Approximate values from a learned model for real and hypothetical materials (not simulated directly).

Task: estimate the ML-DFT (r2SCAN) result for KInO2 (R-3m, No. 166).
Answer: optical dielectric constant calculated with r2SCAN 3.54

Task: estimate the ML-r2SCAN with HSE06 band edges result for N replacing O in Bi25GaO39 (P1, No. 1) (remark: further charges may be stable).
Answer: (0/-) charge transition level above the VBM 0.96 eV

Q: What does ML-DFT (r2SCAN) give for La3Y4ThMg3Bi4 (R3c, No. 161)?
A: The free-carrier plasma frequency is 1.89 eV.

Task: estimate the ML-DFT (r2SCAN) result for La3BN3 (P4/mmm, No. 123).
Answer: compression modulus 123 GPa

Task: estimate the ML-r2SCAN+rVV10 and HSE06 result for ZnAlSbTe (Fd-3m, No. 227).
Answer: static dielectric constant κ 11.1

Task: estimate the ML-DFT (r2SCAN) result for a HoMn3(110) slab (Pm-3m, No. 221).
Answer: vacuum work function 3.47 eV

Q: What does ML-r2SCAN with HSE06's shift give for melt-quenched amorphous antimony-selenium-sulfur (60 at.% Sb, 31 at.% Se and 9 at.% S) (remark: a learned potential made the glass; this method failed a lab check)?
A: The predicted optical gap E_opt from Tauc extrapolation is 0.55 eV.

Q: What does ML-r2SCAN+rVV10 give for melt-quenched amorphous La39Zr3.1Ga2.7O27.6N27.6 (remark: a learned potential made the glass)?
A: The E-modulus is 70 GPa.

Q: What does ML-HSE06 + spin-orbit coupling give for the interface of Al0.25Ga0.75As with Al0.375Ga0.625As0.25P0.75, coherently strained to (001)-oriented GaAs (remark: this method failed a lab check)?
A: The CBO (Al0.375Ga0.625As0.25P0.75 − Al0.25Ga0.75As) is -0.14 eV.

Task: estimate the ML-hybrid DFT (HSE06) result for melt-quenched amorphous Al-Y-La-Si-O (cation ratio Al:Y:La:Si = 37:34:21:8) (remark: a learned potential made the glass).
Answer: predicted bandgap with tail states 5.28 eV

Q: What does ML-hybrid DFT (HSE06) give for C27H34N6RuSi3 (R3, No. 146)?
A: The optical dielectric constant is 2.78.

Q: What does ML-hybrid DFT (HSE06) give for Sr replacing Ag in AgYS2 (P-3m1, No. 164) (remark: further charges may be stable)?
A: The (+/0) charge transition level above the VBM is 2.46 eV.

Q: What does ML-DFT (r2SCAN) give for Sc12Fe6Ge (Im-3, No. 204)?
A: The free-carrier plasma frequency is 1.69 eV.

Q: What does ML-r2SCAN+rVV10 give for SrLaSbS4 (Pca21, No. 29)?
A: The compression modulus is 50.1 GPa.

Q: What does ML-HSE06 + spin-orbit coupling give for Si/Si0.15625Ge0.84375 on Si0.8125Ge0.1875(001) (remark: this method failed a lab check)?
A: The VBO (Si − Si0.15625Ge0.84375) is -0.80 eV.

Q: What does ML-r2SCAN with HSE06 band edges give for Cr replacing Al in aluminum nitride (AlN) (P63mc, No. 186) (remark: further charges may be stable)?
A: The (0/-) charge transition level above the VBM is 3.92 eV.